Estimated by a model fitted to DFT

β-Ga2O3 (C2/m), I on O's site next to N on O's site by ML-estimated HSE06 -> neutral binding energy 2.35 eV
4H-SiC, B_C-N_Si complex by surrogate HSE06 -> complex binding energy, B_C(-1) + N_Si(0) → B_C–N_Si(-1) 1.31 eV
monoclinic HfO2 (P21/c), interstitial Be next to interstitial O by ML-estimated HSE06 -> binding energy of the +2 complex 0.2 eV
hexagonal La2O3, S on O's site next to interstitial H by ML-HSE06 -> binding energy (positive if they attract) (S_O(0) + H_i(-1) → S_O–H_i(-1)) 0.27 eV
diamond cubic Si, Pd on the Si site next to the Si vacancy by ML-estimated HSE06 -> stabilization energy of the pair in Pd_Si(-1) + v_Si(-1) → Pd_Si–v_Si(-2) 3.11 eV
alpha-aluminum(III) oxide, germanium-for-aluminum substitution next to an interstitial vanadium atom by ML-HSE06 -> pair binding energy (Ge_Al⁺¹ + vanadium_i⁺¹ → (Ge_Al–vanadium_i)⁺², positive if bound) -0.08 eV
monoclinic ZrO2 (P21/c), single Be atom replacing Zr directly beside the Mn interstitial by ML-predicted HSE06 -> charge-conserving binding energy for Be_Zr(0) + Mn_i(+4) → Be_Zr–Mn_i(+4) 1.82 eV
Hf0.5Zr0.5O2 in hafnia's polar orthorhombic form, with Hf and Zr in alternate (001) planes, Mn_i defect immediately neighbouring one La atom in place of a host Zr atom by estimated HSE06 -> charge-conserving binding energy for La_Zr(-1) + Mn_i(-3) → La_Zr–Mn_i(-4) 0.09 eV
diamond-cubic Ge (Fd-3m), nearest-neighbor pair of a carbon interstitial and substitutional tin on the germanium sublattice by ML-HSE06 -> binding energy (positive if they attract) (Fermi level at the conduction band's bottom) 0.16 eV
wurtzite GaN, N at an interstitial site as a nearest neighbour of Ca occupying one Ga site by ML-HSE06 -> binding energy (positive if they attract) (Fermi level at the conduction band's bottom) -0.18 eV
InGaZnO4 (P2/m), nearest-neighbour pair of the Be_Zn substitutional defect and Nb at a site normally held by Ga, an ordered alloy by ML-estimated HSE06 -> binding energy with the Fermi level at mid-gap 0.2 eV
α-quartz SiO2, Al_Si-Li_i pair by estimated HSE06 -> stabilization energy of the pair in Al_Si(-1) + Li_i(+1) → Al_Si–Li_i(0) 1.28 eV
wurtzite AlN (P63mc), substitutional Mo on the Al site adjacent to the Al vacancy by estimated HSE06 -> binding energy (positive if they attract) (Mo_Al(+1) + v_Al(-3) → Mo_Al–v_Al(-2)) 2.16 eV
zinc-blende GaAs, P_Ga-Fe_i complex by ML-HSE06 -> fixed-charge binding energy for P_Ga(+2) + Fe_i(0) → P_Ga–Fe_i(+2) 0.1 eV
bulk hexagonal BN, carbon substituting for boron paired with phosphorus in place of one boron atom by estimated HSE06 -> complex binding energy for total charge +1 0.7 eV
C (Fd-3m), first-neighbour pair formed by a single Si atom replacing C and one B atom in place of a host C atom by ML-predicted HSE06 -> complex binding energy for total charge -1 -1.37 eV